Machine-learning estimates, not calculations

| Formula | Functional | Work of separation [J/m²] |
|---|---|---|
| TiSe2 (0001)/Mo3Ga (111) | estimated r²SCAN+rVV10 | 2.19 |